| crystal | symmetry | method | AU |
|---|---|---|---|
| Sn₃P₄ | R-3m | ML-r2SCAN+rVV10 | 1.4 |
| Th₂BiP | R-3m | ML-r²SCAN | 1.7 |